At the ML-r²SCAN level, an amorphous SiO2/HfO2 gate stack with 75% Be–25% B oxide dipole layer (remark: a learned potential made the glass; this method failed a lab check; the HfO2 is largely crystalline) shows a threshold voltage shift of 0.077 V.